Estimates for ideal, clean interfaces

According to ML-r2SCAN+rVV10, rhombohedral Fe₂O₃ (01-12) deposited on hexagonal AlN (11-20) has an interfacial work of separation of 3.46 J/m².
According to ML-r2SCAN+rVV10, hexagonal CoSn (20-21) deposited on orthorhombic BiInO₃ (010) (remark: this method failed a lab check: work of separation) has an interfacial work of separation of 1.27 J/m².
According to ML-r2SCAN+rVV10, the Ni (001)–W₂C (101) interface (remark: this method has passed no lab check, and failed one on pairs that react) has an interfacial work of separation of 4.52 J/m².
According to ML-r2SCAN+rVV10, I41/amd Sn(110) on Ibam Ti6Ge5(010) has an interfacial work of separation of 2.06 J/m².
According to ML-r2SCAN+rVV10, hexagonal Hf (0001) deposited on tetragonal CdSnP₂ (110) (remark: this method failed a lab check: work of separation) has an interfacial work of separation of 2.87 J/m².
According to ML-r2SCAN+rVV10, Pna21 LiB3O5(100) on P42/mnm MnO2(100) has an interfacial work of separation of 1.34 J/m².
At the ML-r2SCAN+rVV10 level, cubic Yb (111) deposited on hexagonal Zr (10-11) shows an interfacial work of separation of 2.08 J/m².
At the ML-r2SCAN+rVV10 level, orthorhombic Li₃PO₄ (100) deposited on trigonal Ho₂O₂Se (01-11) shows an interfacial work of separation of 0.7 J/m².
At the ML-r2SCAN+rVV10 level, R-3m Ba3P2O8(0001) on P-3m1 BaMg2Sb2(0001) shows an interfacial work of separation of 0.53 J/m².
According to ML-r2SCAN+rVV10, tetragonal SrWO₄ (112) deposited on tetragonal CaWO₄ (001) has an interfacial work of separation of 0.92 J/m².
According to ML-r2SCAN+rVV10, hexagonal BN (0001) deposited on cubic SnTe (111) has an interfacial work of separation of 0.23 J/m².
According to ML-r2SCAN+rVV10, cubic CoSi (111) deposited on hexagonal GaN (10-10) (remark: this method failed a lab check: work of separation) has an interfacial work of separation of 2.74 J/m².
At the ML-r2SCAN+rVV10 level, P-6m2 ZrTe(10-11) on Cmcm TaB(111) shows an interfacial work of separation of 3.28 J/m².
At the ML-r2SCAN+rVV10 level, P-62m Pd2Ge(10-10) on I-43d Y2C3(110) shows an interfacial work of separation of 2.87 J/m².
According to ML-r2SCAN+rVV10, cubic YB₁₂ (111) deposited on trigonal ZrTe₂ (0001) has an interfacial work of separation of 0.45 J/m².
At the ML-r2SCAN+rVV10 level, P21/c La2Si2O7(011) on Pcca BiGaO3(001) shows an interfacial work of separation of 0.76 J/m².